Ba2HfReN5 [P21/c] by ML-r2SCAN meta-GGA => hole effective mass m_p* 4.1 m_0
Ba2ScVO6 [C2/m, no. 12] by ML-r2SCAN meta-GGA => hole effective mass m_p* 2.38 m_0